| Crystal | Space group | Case | Method | Remark | Result |
|---|---|---|---|---|---|
| orthorhombic Pt3Rh2Ni3 | Immm | - | ML-r2SCAN | - | Drude plasma frequency 5.49 eV |
| orthorhombic N3PdPt2 | Pnma | neutral Pd monovacancy, at the Pd-rich extreme | ML-r2SCAN | - | defect formation energy 1.20 eV |
| orthorhombic TiThO4 | Pmc21 | - | ML-r2SCAN | - | shear modulus G 71 GPa |
| tetragonal SnAl2MgN4 | I-42m | (102) surface | ML-r2SCAN | - | valence band maximum below the vacuum level 5.04 eV |
| trigonal Ca2BaAs2 | P-3m1 | T = 300 K | ML-r²SCAN+rVV10 | - | kL (no isotope scattering) 3.8 W/(m K) |
| Ta3SiTe2 | P63/mmc | (20-21) surface | ML-PBEsol | - | E_surf 0.65 J/m2 |
| LaPt5 contact on InAs(001) | - | - | ML-r²SCAN with HSE06 band edges | this method failed a lab check | n-type SBH -0.40 eV |
| a-Si-Al-Y-O-N (cation ratio Si:Al:Y = 74:18:8, N/(N+O) = 0.3) | - | - | ML-r²SCAN+rVV10 | a learned potential made the glass | Young's modulus of elasticity 126 GPa |
| monoclinic C2H8N2 | P21/c | - | ML-r²SCAN+rVV10 | - | effective mass (holes) 3.13 mₑ |
| Hf2Zn3 | Fdd2 | neutral Zn vacancy, Zn-rich | ML-r2SCAN | - | defect formation energy 1.78 eV |
| triclinic Ge8Zn3CdSe12 | P1 | - | ML-r²SCAN+rVV10 | - | estimated electronic band gap 1.19 eV |
| tetragonal Sc4Te3O3 | I-4m2 | - | ML-HSE06+D3 | - | estimated electronic band gap 0.74 eV |
| K4SrPu3O12 | R-3 | (21-31) surface, from the bulk band edges | ML-r2SCAN | - | valence band maximum below the vacuum level 4.34 eV |
| amorphous Ta54Al24La22 oxide | - | - | ML-r²SCAN with HSE06's shift | a learned potential made the glass; this method failed a lab check | estimated Tauc gap energy ET 4.95 eV |
| a-Sn–As–Te (39 at.% Sn, 30 at.% As and 31 at.% Te) | - | - | ML-r²SCAN+rVV10 | a learned potential made the glass | Young's modulus of elasticity 29.8 GPa |
| junction between AlAs0.75P0.25 and In0.0625Al0.5Ga0.4375Sb on a (001) GaAs substrate | - | - | ML-HSE06 with spin–orbit coupling | this method failed a lab check | conduction band offset (In0.0625Al0.5Ga0.4375Sb relative to AlAs0.75P0.25) 0.07 eV |